# Surrogate-model predictions for materials that may not exist (not first-principles results)

We ran ML-r2SCAN+rVV10 on a Cr (110)/CuAlO2 (01−12) (delafossite structure) stack and found that its vertical distance across the interface is 1.68 Å.
When K(110) on HfO2(001) (tetragonal zirconia structure) is calculated with ML-r2SCAN+rVV10, the vertical distance across the interface is 2.13 Å.
When a Sr (001)/LaInO3 (001) (orthorhombic perovskite structure) stack is calculated with ML-r2SCAN+rVV10, the vertical distance across the interface is 1.54 Å.
We ran ML-r2SCAN+rVV10 on a W (110)/Zr-terminated CaZrO3 (010) (orthorhombic perovskite structure) stack and found that its vertical distance across the interface is 1.78 Å.